Values estimated by a neural network:

| Crystal | Symmetry | Functional | Plasma frequency [eV] |
|---|---|---|---|
| PbScS2 | R-3m | ML-r²SCAN | 4.4 |
| CaGa3CoPd | P63/mmc | ML-r²SCAN | 3.3 |
| ZrNiRhGa | I-4m2 | ML-r²SCAN | 1.9 |
| GeCo6Rh | Amm2 | ML-r²SCAN | 4.7 |